Output of a DFT surrogate for materials that may not exist.

Within an ML model of the study of a defect (r2SCAN, against HSE06's band edges), the point defect Nb_W in WO3 in P21/c (remark: further charges may be stable) is found to have a defect formation energy at mid-gap under the most favorable growth conditions of 1.37 eV.
Within an ML model of the study of a defect (r2SCAN+rVV10, against HSE06's band edges), the point defect Zn_i in YAg16Ga8Al7Te32 in I-4 (remark: further charges may be stable) is found to have a defect formation energy at mid-gap under the most favorable growth conditions of 2.09 eV.
Within ML-r2SCAN+rVV10 with HSE06 band edges, Fe on Al's site in AgAlTeSe in I212121 (in the growth that favours it most) (remark: further charges may be stable) is found to have a defect formation energy E^f for a mid-gap Fermi level of 0.42 eV.
The point defect As_Ca in CaAs2O4 in P-1 (in the growth environment that most promotes this defect) was studied in ML-r2SCAN with HSE06 band edges (remark: further charges may be stable), where its defect formation energy E^f for a mid-gap Fermi level equals 1.19 eV.
Within an ML model of the study of a defect (r2SCAN, against HSE06's band edges), the point defect H_i in K12BaY13SbS25 in R3 (remark: further charges may be stable) is found to have a defect formation energy at mid-gap under the most favorable growth conditions of 1.16 eV.
The point defect Zn_Na in Na2CeS3 in C2/m (in the growth environment that most promotes this defect) was studied in ML-r2SCAN+rVV10 with HSE06 band edges (remark: further charges may be stable), where its defect formation energy E^f for a mid-gap Fermi level equals 0.25 eV.
The point defect N_i in ZnYScS4 in Pnma was studied in an ML model of the study of a defect (r2SCAN, against HSE06's band edges, with one trapped carrier's self-interaction removed) (remark: further charges may be stable), where its defect formation energy at mid-gap under the most favorable growth conditions equals 3.15 eV.
Within an ML model of the study of a defect (r2SCAN, against HSE06's band edges), the point defect Al_Si in Mg2Si2As3P in C2 (remark: further charges may be stable) is found to have a defect formation energy at mid-gap under the most favorable growth conditions of 0.49 eV.
Within ML-r2SCAN+rVV10 with HSE06 band edges, the point defect N_Se in ordered CdSe0.25S0.75 in R3m (in the growth environment that most promotes this defect) (remark: further charges may be stable) is found to have a defect formation energy E^f for a mid-gap Fermi level of 2.80 eV.
Within an ML model of the study of a defect (r2SCAN, against HSE06's band edges, with one trapped carrier's self-interaction removed), the point defect Na_i in Y3Ga5O12 garnet (remark: further charges may be stable) is found to have a defect formation energy at mid-gap under the most favorable growth conditions of 2.14 eV.
The point defect Sn_Cr in Cr4SnO7 in Pmn21 (in the growth environment that most promotes this defect) was studied in ML-r2SCAN with HSE06 band edges (remark: further charges may be stable), where its defect formation energy E^f for a mid-gap Fermi level equals 1.73 eV.
Within ML-r2SCAN+rVV10 with HSE06 band edges, Se vacancy in CuTaSe3 in Pnma (in the growth that favours it most) (remark: further charges may be stable) is found to have a defect formation energy E^f for a mid-gap Fermi level of 1.85 eV.
Within ML-r2SCAN with HSE06 band edges, the point defect V_N in BaHfN2 in P4/nmm (in the growth environment that most promotes this defect) (remark: further charges may be stable) is found to have a defect formation energy E^f for a mid-gap Fermi level of 0.05 eV.
The point defect H_i in Zn2SbI in I-42d was studied in an ML model of the study of a defect (r2SCAN+rVV10, against HSE06's band edges) (remark: further charges may be stable), where its defect formation energy at mid-gap under the most favorable growth conditions equals 1.53 eV.
Interstitial O in Gd3Ta3SiO14 in Fmmm (in the growth that favours it most) was studied in ML-r2SCAN with HSE06 band edges (remark: further charges may be stable), where its defect formation energy E^f for a mid-gap Fermi level equals 2.11 eV.
Within ML-r2SCAN with HSE06 band edges, the point defect La_Sr in SrAl4O7 in C2/c (in the growth environment that most promotes this defect) (remark: further charges may be stable) is found to have a defect formation energy E^f for a mid-gap Fermi level of -1.11 eV.
Within ML-r2SCAN+rVV10 with HSE06 band edges, the point defect N_O in CsAgO in I4/mmm (in the growth environment that most promotes this defect) (remark: further charges may be stable) is found to have a defect formation energy E^f for a mid-gap Fermi level of 3.66 eV.
Within ML-r2SCAN+rVV10 with HSE06 band edges, the point defect Li_Cd in ordered CdTe0.75Se0.25 in R3m (in the growth environment that most promotes this defect) (remark: further charges may be stable) is found to have a defect formation energy E^f for a mid-gap Fermi level of 0.25 eV.
Within an ML model of the study of a defect (r2SCAN, against HSE06's band edges, with one trapped carrier's self-interaction removed), the point defect Ca_Al in ordered Ga0.75Al0.25P in I-42m (remark: further charges may be stable) is found to have a defect formation energy at mid-gap under the most favorable growth conditions of 2.23 eV.
The point defect Sr_Cd in SrCd2Sb2 in P-3m1 (in the growth environment that most promotes this defect) was studied in ML-r2SCAN+rVV10 with HSE06 band edges (remark: further charges may be stable), where its defect formation energy E^f for a mid-gap Fermi level equals 1.01 eV.
Interstitial S in Rb2Pb2S3 in C2/c (in the growth that favours it most) was studied in ML-r2SCAN+rVV10 with HSE06 band edges (remark: further charges may be stable), where its defect formation energy E^f for a mid-gap Fermi level equals 0.51 eV.
Within ML-r2SCAN+rVV10 with HSE06 band edges, the point defect Mg_Cu in kesterite-type Cu2ZnGeTe4 (in the growth environment that most promotes this defect) (remark: further charges may be stable) is found to have a defect formation energy E^f for a mid-gap Fermi level of 0.64 eV.
Within ML-r2SCAN+rVV10 with HSE06 band edges, a substitutional Mn impurity at the Y site in Y2Se3 (yttrium sesquiselenide) in Pnma, No. 62 (in the growth that favours it most) (remark: further charges may be stable) is found to have a defect formation energy E^f for a mid-gap Fermi level of 0.89 eV.
Within ML-r2SCAN with HSE06 band edges, Ta on Fe's site in Ta2FeS3O3 in Cm (in the growth that favours it most) (remark: further charges may be stable) is found to have a defect formation energy E^f for a mid-gap Fermi level of 2.09 eV.
Within ML-r2SCAN+rVV10 with HSE06 band edges, Sb on Cu's site in CuSbSe2 in Pnma (in the growth that favours it most) (remark: further charges may be stable) is found to have a defect formation energy E^f for a mid-gap Fermi level of 1.77 eV.
The point defect H_i in TiSnO3 in R-3 was studied in an ML model of the study of a defect (r2SCAN+rVV10, against HSE06's band edges) (remark: further charges may be stable), where its defect formation energy at mid-gap under the most favorable growth conditions equals 1.22 eV.
The point defect C_i in monoclinic CoC2O4·2H2O (in the growth environment that most promotes this defect) was studied in ML-r2SCAN with HSE06 band edges (remark: further charges may be stable), where its defect formation energy E^f for a mid-gap Fermi level equals 4.30 eV.
The point defect Ge_As in YGaAs2 in I-42d (in the growth environment that most promotes this defect) was studied in ML-r2SCAN+rVV10 with HSE06 band edges (remark: further charges may be stable), where its defect formation energy E^f for a mid-gap Fermi level equals 0.78 eV.
Within ML-r2SCAN with HSE06 band edges, the point defect As_Ge in Cd2SnGeP4 in I-4 (in the growth environment that most promotes this defect) (remark: further charges may be stable) is found to have a defect formation energy E^f for a mid-gap Fermi level of 1.03 eV.
Within ML-r2SCAN with HSE06 band edges, the point defect V_Ca in calciotantite (CaTa4O11) (in the growth environment that most promotes this defect) (remark: further charges may be stable) is found to have a defect formation energy E^f for a mid-gap Fermi level of 1.05 eV.
The point defect Cl_S in AgBiS2 in P63mc (in the growth environment that most promotes this defect) was studied in ML-r2SCAN with HSE06 band edges (remark: further charges may be stable), where its defect formation energy E^f for a mid-gap Fermi level equals 0.27 eV.
The point defect Ge_O in CsCdP3O9 in Pnma (in the growth environment that most promotes this defect) was studied in ML-r2SCAN with HSE06 band edges (remark: further charges may be stable), where its defect formation energy E^f for a mid-gap Fermi level equals 3.09 eV.